# Values estimated by a neural network (not first-principles results)

Formula	Method	Remark	Valence offset (film less substrate) [eV]
Sr₃Ti₂O₇ (001)/RuS₂ (100) heterojunction	ML-r²SCAN+rVV10 with HSE06 band edges	-	0.44
TbN (100)/Bi₂MgO₆ (110) heterojunction	ML-r²SCAN+rVV10 with HSE06 band edges	4f levels left out	1.55
MgAl₂O₄ (110)/SiS₂ (110) heterojunction, coincidence cell 2	ML-r²SCAN+rVV10 with HSE06 band edges	-	-0.73
tetragonal GeO₂ (101)/PbS (110) heterojunction, coincidence cell 3	ML-r²SCAN+rVV10 with HSE06 band edges	-	-2.95
Rb₂S₃ (110)/Ag₂SO₄ (001) heterojunction	ML-r²SCAN+rVV10 with HSE06 band edges	-	1.16
Fm-3m Li2Se(110) on F-43m GaSb(110)	ML-r²SCAN+rVV10 with HSE06 band edges	-	-2.23
MgSc₂S₄ (100)/BaSnF₆ (112̄0) heterojunction	ML-r²SCAN+rVV10 with HSE06 band edges	-	5.09
ZnTe (110)/CuSbS₂ (001) heterojunction	ML-r²SCAN+rVV10 with HSE06 band edges	-	0.39
Te (101̄0)/RbAlF₄ (001) heterojunction	ML-r²SCAN+rVV10 with HSE06 band edges	-	3.35
GdGaO₃ (100)/GeSb₂Te₄ (0001) heterojunction	ML-r²SCAN+rVV10 with HSE06 band edges	4f levels left out	-2.98
I4/mmm Sr4As2O(001) on I4/mmm Ba2MgN2(001)	ML-r²SCAN+rVV10 with HSE06 band edges	-	0.01
RbH (110)/tetragonal BaTiO₃ (210) heterojunction	ML-r²SCAN+rVV10 with HSE06 band edges	-	0.53
Cs₂PtCl₆ (111)/Al₄C₃ (0001) heterojunction	ML-r²SCAN+rVV10 with HSE06 band edges	-	-1.97
SnSe (010) [Cmcm]/SrO (100) heterojunction	ML-r²SCAN+rVV10 with HSE06 band edges	-	1.92
Pna21 MgSiN2(010) on P42/ncm AuI(001)	ML-r²SCAN+rVV10 with HSE06 band edges	-	-1.23
ZnSiO₃ (100)/cubic LaAlO₃ (110) heterojunction	ML-r²SCAN+rVV10 with HSE06 band edges	-	-1.04
monoclinic HfO₂ (101̄)/FeSe₂ (101) heterojunction	ML-r²SCAN+rVV10 with HSE06 band edges	-	-2.29
P3121 Te(10-10) on Aea2 Si2CN4(100)	ML-r²SCAN+rVV10 with HSE06 band edges	-	2.06
Fdd2 Au2O3(110) on Fm-3m BaO(100)	ML-r²SCAN+rVV10 with HSE06 band edges	-	-0.33
BaF₂ (110)/Te (101̄0) heterojunction	ML-r²SCAN+rVV10 with HSE06 band edges	-	-4.14
CuNbO₃ (021)/CuGaSe₂ (110) heterojunction	ML-r²SCAN+rVV10 with HSE06 band edges	-	-1.07
SrIn₂O₄ (100)/MoO₃ (100) heterojunction	ML-r²SCAN+rVV10 with HSE06 band edges	-	1.63
GaP (110)/NaErS₂ (0001) heterojunction	ML-r²SCAN+rVV10 with HSE06 band edges	4f levels left out	-1.29
CdTe (110)/CaO (100) heterojunction	ML-r²SCAN+rVV10 with HSE06 band edges	-	1.04